Machine-learning estimates, not calculations

[ML-estimated r2SCAN+rVV10] cubic perovskite-type KTaO3(110)/Ca(001) interface (remark: this method failed a lab check: a work of adhesion's change between two substrates): work of separation = 1.44 J m⁻²
[ML-estimated r2SCAN+rVV10] bcc Nb(110)/rhombohedral Ga2O3(01-12) junction (remark: this method failed a lab check: work of separation): work of separation = 2.97 J m⁻²
[ML-estimated r2SCAN+rVV10] Zn(0001) on ZrSiO4(100) (zircon structure) (remark: this method failed a lab check: a work of adhesion's change between two substrates): work of separation = 0.57 J m⁻²
[ML-estimated r2SCAN+rVV10] cubic LaMg2(100)/cubic GaN(100) junction (remark: this method failed a lab check: work of separation): work of separation = 4.34 J m⁻²
[ML-estimated r2SCAN+rVV10] cubic AuZn(100)/cubic KTaO3(100) junction (remark: this method failed a lab check: work of separation): work of separation = 0.54 J m⁻²
[ML-estimated r2SCAN+rVV10] tetragonal BaS3(100)/hexagonal BeO(11-20) junction: work of separation = 0.36 J m⁻²
[ML-estimated r2SCAN+rVV10] Zr-terminated orthorhombic perovskite-type SrZrO3(101)/CuZn(110) interface (remark: this method failed a lab check: a work of adhesion's change between two substrates): work of separation = 1.11 J m⁻²
[ML-estimated r2SCAN+rVV10] Pnnm NiSb2(010) on Im-3m Ta(110): work of separation = 2.62 J m⁻²
[ML-estimated r2SCAN+rVV10] bcc Li(110)/cubic MnO(100) junction (remark: this method failed a lab check: work of separation): work of separation = 1.37 J m⁻²
[ML-estimated r2SCAN+rVV10] Pnma PtSi(011) on Pm-3m HoTl(110): work of separation = 2.48 J m⁻²
[ML-estimated r2SCAN+rVV10] cubic DyH2(111)/rhombohedral RbHoS2(10-11) junction (remark: this method failed a lab check: work of separation): work of separation = 0.76 J m⁻²
[ML-estimated r2SCAN+rVV10] I4/mmm Mn2Au(001) on Pnma NiSi(011): work of separation = 3.3 J m⁻²
[ML-estimated r2SCAN+rVV10] cubic YPt3(110)/cubic LaB6(111) junction: work of separation = 3.05 J m⁻²
[ML-estimated r2SCAN+rVV10] orthorhombic Hf3AlN(010)/trigonal Co2AlSi2(0001) junction: work of separation = 4.19 J m⁻²
[ML-estimated r2SCAN+rVV10] tetragonal Ba2Nb5O9(001)/hexagonal WC(11-20) junction: work of separation = 2.01 J m⁻²
[ML-estimated r2SCAN+rVV10] tetragonal CaMoO4(001)/cubic MgS(100) junction: work of separation = 1.04 J m⁻²
[ML-estimated r2SCAN+rVV10] orthorhombic Pd2B(010)/cubic GaN(110) junction (remark: this method failed a lab check: work of separation): work of separation = 2.53 J m⁻²
[ML-estimated r2SCAN+rVV10] β-TeO3(01-12)/cubic ZnS(110) junction: work of separation = 1.45 J m⁻²
[ML-estimated r2SCAN+rVV10] TiSi2(001) (Fddd)/tetragonal TaP(001) junction: work of separation = 4.6 J m⁻²
[ML-estimated r2SCAN+rVV10] orthorhombic RuAs2(001)/cubic CuBr(110) junction: work of separation = 0.95 J m⁻²
[ML-estimated r2SCAN+rVV10] cubic Rb2SnCl6(111)/β-Zr2N2S(0001) junction: work of separation = 0.38 J m⁻²
[ML-estimated r2SCAN+rVV10] trigonal Ti3O(0001)/hexagonal V2AlC(0001) junction: work of separation = 5.33 J m⁻²
[ML-estimated r2SCAN+rVV10] Fm-3m VN(100) on Pmmn Cu3Al(001): work of separation = 1.6 J m⁻²
[ML-estimated r2SCAN+rVV10] P63/mmc AlTi4N3(0001) on P63/mmc Pt2B(0001): work of separation = 6.07 J m⁻²
[ML-estimated r2SCAN+rVV10] B20 PdGa(100)/tetragonal Zr9S2(001) junction: work of separation = 3.23 J m⁻²
[ML-estimated r2SCAN+rVV10] P63/mmc MnAs(10-10) on R-3m NaInSe2(10-14) (remark: this method failed a lab check: work of separation): work of separation = 0.44 J m⁻²
[ML-estimated r2SCAN+rVV10] cubic BaNbO3(110)/palmierite-type Ba3V2O8(01-12) junction (remark: this method failed a lab check: work of separation): work of separation = 1.36 J m⁻²
[ML-estimated r2SCAN+rVV10] C40 NbGe2(10-10)/tetragonal FePt(001) junction: work of separation = 3.93 J m⁻²
[ML-estimated r2SCAN+rVV10] Imma Zn2SnO4(101) [spinel (111)] on P63/mmc MoTe2(0001): work of separation = 0.6 J m⁻²
[ML-estimated r2SCAN+rVV10] C40-type NbSi2(0001)/Ni(111) interface (remark: this method has passed no lab check, and failed one on pairs that react): work of separation = 4.53 J m⁻²
[ML-estimated r2SCAN+rVV10] hexagonal AlN(10-10)/tetragonal CaMoO4(101) junction: work of separation = 1.38 J m⁻²
[ML-estimated r2SCAN+rVV10] Fm-3m Ir(100) on R-3 Ba2BiSbO6(01-12) (remark: this method failed a lab check: work of separation): work of separation = 1.02 J m⁻²